We used a machine-learned model to estimate what the named method would give for every value below; these are not calculations or measurements. Some random noise has been added.

For reference, the ML-estimated r2SCAN best-site segregation energy (interface minus semiconductor interior) for C on the Si sublattice at the interface of Cr3Si on SiGe(110) (remark: an idealized interface) is -1.1 eV.
The table lists the ML-estimated r2SCAN minimum segregation energy (interface minus semiconductor interior, at the most favourable site) for the W interstitial located at the Si(111)/NiGa boundary (remark: an idealized interface) as about -3.6 eV.
As for the As-on-Si substitution at the interface between W (bcc) and Si(111) (remark: an idealized interface), the interface segregation energy (lowest-energy interface site minus semiconductor bulk site) with ML-estimated r2SCAN comes out at -0.5 eV.
System: Pd2Ge on Si(111) with an interstitial Zr atom at the interface (remark: an idealized interface); functional: ML-estimated r2SCAN; energy of segregation (dopant at the optimal interface site minus dopant in the semiconductor): about -1.9 eV.
At the ML-estimated r2SCAN level, the best-site segregation energy for the As_Si substitutional defect at the interface of Si(001) with an overlayer of Cr (remark: an idealized interface) is -0.2 eV.
In the case of a single Mg atom replacing Si at the buried interface of amorphous Al2O3-covered Si(001) (remark: an idealized interface; a learned potential made the glass), the segregation energy (negative when the best interface site is more stable than a site inside the semiconductor) from ML-estimated r2SCAN is -2.1 eV.
Density functional theory with ML-estimated r2SCAN puts the solute segregation energy (energy with the dopant at its preferred interface site less that with it in the semiconductor) for Li at an interstitial site at an interface site in the Ni3Ge/Ge(110) stack (remark: an idealized interface) at -0.72 eV.
In the ML-estimated r2SCAN description of Be on the Si sublattice at the buried interface of YAs-covered SiGe(001) (remark: an idealized interface), the segregation energy per dopant atom is -2.02 eV.
Question: For Ru at an interstitial site at the boundary between Ge(111) and a film of Ca5Si3 (remark: an idealized interface), what is the segregation energy per atom (most stable interface position minus a position inside the semiconductor) in ML-estimated r2SCAN? Answer: -2.2 eV.
ML-estimated r2SCAN puts the dopant segregation energy (positive if the dopant prefers the semiconductor interior to every interface site) for an interface between HfGe and Si(111) containing As on a host lattice site (remark: an idealized interface) at -0.9 eV.
The short answer is that the ML-estimated r2SCAN interface segregation energy (referenced to the dopant inside the semiconductor, negative if the best interface site attracts it) for the Cu_i defect where Mo meets Ge(001) (remark: an idealized interface) is -1.1 eV.
The short answer is that the ML-estimated r2SCAN interfacial dopant segregation energy for substitutional Zn on the Ge site at the interface between TaAl3 and Ge(110) (remark: an idealized interface) is about -0.7 eV.
The short answer is that the ML-estimated r2SCAN interface segregation energy (lowest-energy interface site minus semiconductor bulk site) for interstitial Ru at the buried interface of AuCu-covered Si(001) (remark: an idealized interface) is -1.2 eV.
For the bulk-to-interface segregation energy of Bi on the Ge sublattice at the interface that Ge(001) forms with CoSi (remark: an idealized interface), ML-estimated r2SCAN yields about -1.2 eV.
The segregation energy (dopant energy at the best interface site minus that inside the semiconductor) that ML-estimated r2SCAN assigns to substitutional Bi on the Ge site at the boundary between Ge(001) and a film of Pd5In3 (remark: an idealized interface) is -1.99 eV.
Question: For substitutional Al on the Ge site at the junction of ZrSi (FeB type) and Ge(001) (remark: an idealized interface), what is the interfacial dopant segregation energy in ML-estimated r2SCAN? Answer: -0.7 eV.
Density functional theory with ML-estimated r2SCAN puts the interfacial segregation energy for an extra Mn atom between lattice sites at the interface between HfOs and Si(110) (remark: an idealized interface) at about -2.89 eV.
The table lists the ML-estimated r2SCAN interfacial dopant segregation energy for a single Zn atom replacing Ge at the boundary between Ge(110) and a film of VGe2 (remark: an idealized interface) as about -1.1 eV.
